Mg2SiO4(100)/hexagonal ZnS(10-10) heterostructure by ML-r2SCAN+rVV10 with HSE06 band edges => VBO (film relative to the substrate) -1.5 eV
Cd2SO6H2 (space group #15), Li replacing Cd, under the most favorable growth conditions for the defect by ML-r2SCAN with HSE06 band edges (remark: further charges may be stable) => defect formation energy E^f for a mid-gap Fermi level 1.1 eV
junction between InAs and In0.125Al0.75Ga0.125As0.625Sb0.375, strained to InP0.5625Sb0.4375 (001) by ML-HSE06 with spin–orbit coupling (remark: this method failed a lab check) => VBO (first layer relative to the second layer) -0.1 eV
SnMgCd2O5 (space group #2) by ML-DFT (r2SCAN) => static dielectric constant κ 15